Compound; Space group; Case; Theory; E_vac − E_VBM [eV]
orthorhombic TiFe(SeO3)3 (001); P2_12_12_1, no. 19; from the bulk band edges; ML-HSE; 6.2